{"formula": "C8F10N2", "sg": "P2_1/c", "xc": "ML-r2SCAN+rVV10", "effective mass of electrons [mₑ]": 3.3}
{"formula": "Li2CrAcF8", "sg": "Pmmm", "xc": "ML-r2SCAN", "effective mass of electrons [mₑ]": 9.3}
{"formula": "Cs4Fe3I10", "sg": "I4/mmm", "xc": "ML-r2SCAN+U+rVV10", "effective mass of electrons [mₑ]": 4.5}
{"formula": "Na4CaU3O12", "sg": "Im-3m", "xc": "ML-r2SCAN", "effective mass of electrons [mₑ]": 19.5}